{"compound": "La3TeO6Cl3", "space_group": "P1, triclinic", "method": "ML-r²SCAN", "shear modulus G [GPa]": 33.4}
{"compound": "La(001) in contact with fluorite-type BaF2(111)", "method": "ML-r2SCAN+rVV10 with HSE06 band edges", "n-SBH [eV]": 1.53}
{"compound": "Be8BAsSe2S6", "space_group": "P3m1, trigonal", "method": "ML-r²SCAN", "predicted band gap [eV]": 2.09}
{"compound": "Ho2Ge2Te", "space_group": "R-3m, rhombohedral", "method": "ML-r2SCAN+D4", "remark": "4f levels left out", "predicted band gap [eV]": 0.00}